Values estimated by a neural network for real and hypothetical materials (not simulated directly).

Formula  Symmetry  System  Theory  Remark  Result
tetragonal LiRh$_2$Y$_2$  P4/mbm  -  ML-r²SCAN  -  plasma frequency 3.33 eV
HfZrO4  P-1  Co on Hf's site  ML-r2SCAN with HSE06 band edges  further charges may be stable  transition level above valence band (+1/0) 0.90 eV
Al$_{0.125}$Ga$_{0.875}$As$_{0.375}$Sb$_{0.625}$/Al$_{0.875}$Ga$_{0.125}$As$_{0.9375}$Sb$_{0.0625}$ interface (substrate: In$_{0.35}$Ga$_{0.65}$As(001))  -  -  ML-HSE06 + SOC  this method failed a lab check  electron barrier from the first layer into the second -0.08 eV
monoclinic nitrosyl hexafluorophosphate(210) surface  P2$_1$  -  ML-r2SCAN+rVV10  -  surface energy 0.20 J/m²
monoclinic lead metaborate(11$\bar{1}$) surface  P2$_1$/c  from the bulk band edges  ML-r²SCAN  -  ionization potential 6.28 eV
cubic O$_6$Rb$_2$UZr  Fm$\bar{3}$m  rubidium self-interstitial  ML-HSE06  further charges may be stable  transition level above valence band (+1/0) 2.94 eV
orthorhombic Al$_4$MnNi$_3$  Pmmm  -  ML-r²SCAN  -  plasma frequency 4.47 eV
As$_{33}$Ga$_6$Ge$_8$S$_{53}$ glass  -  -  ML-HSE06  a learned potential made the glass  estimated gap without tail states 2.44 eV
bilayer of Mg$_2$Al$_2$Se$_5$  -  -  ML-r2SCAN+rVV10  this method failed a lab check  work of separation 0.239 J/m²
Cmcm SrSn(111) on P4/nmm SrHBr(001)  -  -  ML-r2SCAN+rVV10 with HSE06 band edges  this method failed a lab check  electron barrier 1.08 eV
ScAu on InAlAs2(001)  -  -  ML-r2SCAN with HSE06 band edges  this method failed a lab check  electron barrier 0.30 eV
TaNb5C4N2F  P1  -  ML-r²SCAN  -  shear modulus 150 GPa
In0.1875Al0.8125Sb/Al0.75Ga0.25Sb on GaAs(001)  -  -  ML-HSE06 + SOC  this method failed a lab check  electron barrier from the first layer into the second 0.10 eV
monoclinic C$_{10}$H$_8$CaO$_{11}$Zn  P2/c  -  ML-HSE06  -  electronic permittivity 2.77
H in Ir at 750 K  -  -  ML-r²SCAN  -  free energy of segregation to grain boundaries -0.55 eV
cubic InMoN$_5$W  F$\bar{4}$3m  indium-on-nitrogen antisite, under the most favorable growth conditions for the defect  ML-r2SCAN with HSE06 band edges  further charges may be stable  formation energy with Fermi level in mid gap 2.04 eV